These calculated values have been blurred a little, so none is exact.

The table lists the approximate r2SCAN work of adhesion W_ad for rigid separation for Ag on amorphous Al2O3 (remark: a learned potential made the glass) as about 0.39 J m⁻².
The approximate r2SCAN value of the lowest energy found at a separation of 2.95 Å relative to the nearest-neighbor pair (charge state -2) for the aluminum-aluminum pair (AlC–AlC) in diamond (C) is -3.41 eV.
The approximate r2SCAN+rVV10 with HSE06 band edges data give the valence band offset E_v(bottom layer) − E_v(top layer) for HfSe3 on PtO2 (remark: this method failed a lab check: barrier for holes) as about -2.6 eV.
Based on approximate HSE06, the E(Si site, bulk Si0.75Ge0.25) − E(main interface site) for B in place of Ge or Si at the interface of Si on Si0.75Ge0.25(001) (1.66×10¹⁴ per cm²) (remark: the alloy is an ordered stand-in) is estimated at 0.0 eV.
Entry for the La impurity in Cu at T = 900 K: approximate r2SCAN grain boundary segregation energy for the lowest-energy site = -2.59 eV.
Q: What is the approximate HSE06 (+1/-1) CTL above the VBM for Ge on Y's site next to a vacancy of O in cubic Y2O3 (Ia-3)? A: about 4.11 eV.
Property: valence band offset E_v(bottom layer) − E_v(top layer); system: MoTeS/PtS2 bilayer (remark: this method failed a lab check: barrier for holes); approximate r2SCAN+rVV10 with HSE06 band edges value: -0.7 eV.
Property: ΔΦ_Bn; system: S for Si in plane 1 (site 1, with 2 Ti, 2 Ge and 1 Si as neighbours) at a contact of amorphous Ti0.50(Si,Ge)0.50 on Si0.5Ge0.5, sample 10; approximate r2SCAN (VASP, relaxed) value: -0.1 eV.
Checked the approximate r2SCAN+rVV10 work of separation per unit area for P63/mmc InSe(0001) on P-3m1 BaMg2P2(0001) and got 0.63 J m⁻².
Q: What is the approximate r2SCAN+rVV10 with HSE06 band edges conduction band offset E_c(film) − E_c(substrate) for a SiC2N4 (111) (Pn-3m)/SrCaSi (001) (Pnma) junction? A: about 0.40 eV.
In the approximate HSE06 description of an interfacial Bi_Ge or Bi_Si defect in the Ge/Si(111) heterostructure (1.95×10¹⁴ per cm²), the partitioning energy (bulk Ge minus bulk Si) is 0.2 eV.
